Surrogate-model predictions

| Formula | Symmetry | System | Method | Remark | Result |
|---|---|---|---|---|---|
| bulk hexagonal BN | - | O on N's site next to interstitial Cu | estimated HSE06 | shallow levels aren't counted | charge transition level (+1/0) below the conduction band minimum 3.15 eV |
| zinc-blende SiC | - | sulfur at a carbon site beside oxygen substituting for carbon | ML-estimated HSE06 | shallow levels aren't counted | ε(+2/+1) measured down from the conduction band edge 0.05 eV |
| monoclinic HfO2 | P21/c | N_O-K_i complex | surrogate HSE06 | shallow levels aren't counted | depth of the +5/+3 level below the CBM 4.5 eV |
| c-silicon | - | pair made of a substitutional vanadium impurity and a substitutional vanadium impurity | ML-estimated HSE | shallow levels aren't counted | E<sub>c</sub> − ε(2+/+) 1.11 eV |